Machine-learning estimates, not calculations

Crystal & Symmetry & System & Method & Remark & Result \\
\hline
wurtzite AlN & P63mc & Nb on Al's site next to O on N's site & ML-estimated HSE06 & shallow levels aren't counted & (+/2+) charge transition level below the CBM 2.71 eV \\
cubic CaF2 & Fm-3m, #225 & pair made of the F self-interstitial and As replacing F (F_i–As_F) & ML-predicted HSE06 & shallow levels aren't counted & (0/+) charge transition level above the VBM 4.12 eV \\
monoclinic HfZrO4 & Pc, #7 & pair made of a vacancy on the O sublattice and Al replacing Hf (V_O–Al_Hf), an ordered alloy & ML-HSE06 & shallow levels aren't counted & (3-/-) charge transition level above the VBM 5.39 eV \\
o-HfO2 & Pca21, #29 & pair made of a C interstitial and In replacing Hf (C_i–In_Hf) & estimated HSE06 & shallow levels aren't counted & (0/3+) charge transition level above the VBM 3.37 eV \\
3C-SiC & F-43m & Cl on C's site next to interstitial K & ML-predicted HSE06 & - & E_bind for neutral defects (positive = bound) 0.31 eV \\
monoclinic InGaZnO4 & P2/m, #10 & pair made of a vacancy on the O sublattice and Sc replacing In (V_O–Sc_In), an ordered alloy & ML-HSE06 & - & E_bind for E_F at midgap (positive = bound) 0.01 eV \\
wurtzite GaN & P63mc, #186 & pair made of a Na interstitial and Hf replacing Ga (Na_i–Hf_Ga) & surrogate HSE06 & - & E_bind for E_F at the VBM (positive = bound) -0.38 eV \\
zircon-type HfSiO4 & - & pair made of Ti replacing Hf and Ga replacing Si (Ti_Hf–Ga_Si) & ML-predicted HSE06 & - & E_bind for Ga_Si^{×} + Ti_Hf^{×} → (Ga_Si–Ti_Hf)^{×} (positive = bound) 0.33 eV \\
B4 ZnO & - & pair made of La replacing Zn and Fe replacing Zn (La_Zn–Fe_Zn) & ML-HSE06 & - & E_bind for Fe_Zn^{×} + La_Zn^{•} → (Fe_Zn–La_Zn)^{•} (positive = bound) 0.19 eV \\
cubic GaAs & - & pair made of O replacing As and O replacing As (O_As–O_As) & ML-HSE06 & - & E_bind for neutral defects (positive = bound) 1.29 eV \\
SnO2 & P42/mnm & Ge migration by the vacancy mechanism, rutile, on Sn's site, paired with a vacancy of Sn, charge -4 & surrogate HSE06 & - & migration barrier 2.51 eV \\
alpha-Al2O3 & R-3c, #167 & pair made of a Na interstitial and a H interstitial (Na_i–H_i) & ML-estimated HSE06 & - & E_bind for neutral defects (positive = bound) 4.06 eV \\
beta-Ga2O3 & C2/m, #12 & pair made of a H interstitial and a Cr interstitial (H_i–Cr_i) & estimated HSE06 & - & E_bind for Cr_i^{×} + H_i^{•} → (Cr_i–H_i)^{•} (positive = bound) 0.41 eV \\
alpha-quartz GeO2 & - & pair made of Sr replacing Ge and P replacing Ge (Sr_Ge–P_Ge) & estimated HSE06 & shallow levels aren't counted & (-/0) charge transition level above the VBM 2.23 eV \\
alpha-quartz SiO2 & P3221 & interstitial Cr next to interstitial K & ML-HSE06 & shallow levels aren't counted & (0/+) charge transition level above the VBM 5.82 eV \\
cubic BN & F-43m, #216 & pair made of a Li interstitial and Ga replacing B (Li_i–Ga_B) & ML-HSE06 & - & E_bind for Ga_B^{×} + Li_i^{×} → (Ga_B–Li_i)^{×} (positive = bound) 1.31 eV \\
zinc-blende InP & F-43m & Mo on In's site next to interstitial F & surrogate HSE06 & - & E_bind for neutral defects (positive = bound) 1.44 eV \\
zinc-blende SiGe & - & pair made of Zn replacing Ge and Ga replacing Si (Zn_Ge–Ga_Si), an ordered alloy & surrogate HSE06 & shallow levels aren't counted & (2-/-) charge transition level above the VBM 0.27 eV \\
hexagonal La2O3 & P-3m1, #164 & pair made of a vacancy on the O sublattice and Na replacing La (V_O–Na_La) & ML-HSE06 & shallow levels aren't counted & (4-/2-) charge transition level above the VBM 5.25 eV \\
cubic ZnTe & - & pair made of a Cr interstitial and Ca replacing Zn (Cr_i–Ca_Zn) & ML-HSE06 & - & E_bind for Ca_Zn^{×} + Cr_i^{••} → (Ca_Zn–Cr_i)^{••} (positive = bound) 0.2 eV \\
wurtzite BeO & - & pair made of Re replacing Be and Mo replacing Be (Re_Be–Mo_Be) & ML-estimated HSE06 & shallow levels aren't counted & (4-/3-) charge transition level above the VBM 9.33 eV \\
anatase TiO2 & I41/amd, #141 & pair made of a vacancy on the Ti sublattice and Be replacing Ti (V_Ti–Be_Ti) & estimated HSE06 & shallow levels aren't counted & (0/+) charge transition level above the VBM 0.83 eV \\
2H-MoS2 & P63/mmc, #194 & pair made of a vacancy on the S sublattice and Mn replacing Mo (V_S–Mn_Mo) & surrogate HSE06 & - & E_bind for Mn_Mo^{×} + V_S^{×} → (Mn_Mo–V_S)^{×} (positive = bound) 0.47 eV \\
cubic Ir & Fm-3m, #225 & vacancy-mediated In diffusion on the Ir sublattice, fcc & ML-predicted r2SCAN & - & migration barrier 2.65 eV \\